Machine-learning estimates, not calculations

compound, symmetry, system, functional, result
Cu2O, Pn-3m, O vacancy neighboring an As-for-O substitution, estimated HSE06, "E_b (Fermi level at the conduction band minimum, > 0 is attractive) 0.3 eV"
cubic Sc2O3, Ia-3, Mg on Sc's site next to a vacancy of O, estimated HSE06, "E_b (Mg(Sc) (q = -1) + V(O) (q = 0) → (Mg(Sc)-V(O)) (q = -1), > 0 is attractive) 0.01 eV"
wurtzite AlN, P63mc, Li on Al's site next to W on Al's site, surrogate HSE06, "E_b (Li(Al) (q = -1) + W(Al) (q = +2) → (Li(Al)-W(Al)) (q = +1), > 0 is attractive) 2.78 eV"
β-Ga2O3, -, Ni interstitial neighboring a C-for-O substitution, estimated HSE06, "E_b (C(O) (q = +2) + Ni(i) (q = +2) → (C(O)-Ni(i)) (q = +4), > 0 is attractive) -0.55 eV"
3C-SiC, -, vanadium interstitial neighboring a Te-for-Si substitution, ML-predicted HSE06, "E_b (Te(Si) (q = +2) + vanadium(i) (q = +1) → (Te(Si)-vanadium(i)) (q = +3), > 0 is attractive) -0.79 eV"
2H-WSe2, -, O-for-Se substitution neighboring an In-for-W substitution, ML-HSE06, "E_b (In(W) (q = -1) + O(Se) (q = 0) → (In(W)-O(Se)) (q = -1), > 0 is attractive) 0.44 eV"
hexagonal BN, -, B vacancy neighboring a W-for-B substitution, surrogate HSE06, "E_b (W(B) (q = 0) + V(B) (q = -2) → (W(B)-V(B)) (q = -2), > 0 is attractive) 3.68 eV"
InP, -, H interstitial neighboring a F-for-P substitution, estimated HSE06, "E_b (F(P) (q = +2) + H(i) (q = +1) → (F(P)-H(i)) (q = +3), > 0 is attractive) 0.13 eV"
rhombohedral LaAlO3, -, Si-for-Al substitution neighboring a Nb-for-La substitution, ML-HSE06, "E_b (neutral defects, > 0 is attractive) 0.56 eV"
CdTe, -, Ta-for-Cd substitution neighboring a Br-for-Te substitution, ML-estimated HSE06, "E_b (Fermi level in the middle of the gap, > 0 is attractive) -0.2 eV"
monoclinic HfO2, P21/c, S on O's site next to interstitial C, ML-estimated HSE06, "E_b (neutral defects, > 0 is attractive) 0.96 eV"
Si, -, Se substitutional neighboring a Pd substitutional, ML-HSE06, "E_b (Fermi level at the conduction band minimum, > 0 is attractive) 1.24 eV"
zircon-type HfSiO4, -, Cl-for-O substitution neighboring a C-for-Si substitution, surrogate HSE06, "E_b (C(Si) (q = -2) + Cl(O) (q = -1) → (C(Si)-Cl(O)) (q = -3), > 0 is attractive) 1.33 eV"
ordered Hf0.5Zr0.5O2, Pc, "Sr-for-Hf substitution neighboring a C-for-Zr substitution, an ordered alloy", ML-estimated HSE06, "E_b (neutral defects, > 0 is attractive) 2.01 eV"
alpha-quartz GeO2, P3121, B on Ge's site next to interstitial C, ML-estimated HSE06, "E_b (B(Ge) (q = -1) + C(i) (q = +2) → (B(Ge)-C(i)) (q = +1), > 0 is attractive) 3.8 eV"
wurtzite ZnO, P63mc, C on Zn's site next to F on O's site, estimated HSE06, "E_b (C(Zn) (q = +2) + F(O) (q = +1) → (C(Zn)-F(O)) (q = +3), > 0 is attractive) -0.21 eV"
Ge, -, Cu interstitial neighboring a N substitutional, ML-HSE06, "E_b (N(Ge) (q = -1) + Cu(i) (q = +1) → (N(Ge)-Cu(i)) (q = 0), > 0 is attractive) 1.11 eV"
MgO, Fm-3m, Ga on Mg's site next to Sn on Mg's site, ML-HSE06, "E_b (Ga(Mg) (q = +1) + Sn(Mg) (q = +2) → (Ga(Mg)-Sn(Mg)) (q = +3), > 0 is attractive) -0.73 eV"
GaAs, -, Te-for-As substitution neighboring a Mo-for-Ga substitution, ML-estimated HSE06, "E_b (neutral defects, > 0 is attractive) 0.85 eV"
monoclinic ZrO2, P21/c, Mo on Zr's site next to interstitial K, ML-predicted HSE06, "E_b (Fermi level in the middle of the gap, > 0 is attractive) -0.12 eV"
beta-Si3N4, P63/m, vanadium interstitial neighboring a Be-for-Si substitution, ML-predicted HSE06, "E_b (Be(Si) (q = -2) + vanadium(i) (q = +2) → (Be(Si)-vanadium(i)) (q = 0), > 0 is attractive) 3.56 eV"
GaN, -, Mn-for-Ga substitution neighboring a Hf-for-Ga substitution, surrogate HSE06, "E_b (neutral defects, > 0 is attractive) 2.22 eV"
α-Al2O3, R-3c, N-for-O substitution neighboring a Ga-for-Al substitution, ML-HSE06, "E_b (Ga(Al) (q = 0) + N(O) (q = 0) → (Ga(Al)-N(O)) (q = 0), > 0 is attractive) 0.15 eV"
ZnSe, -, C interstitial neighboring an In-for-Zn substitution, estimated HSE06, "E_b (neutral defects, > 0 is attractive) 1.29 eV"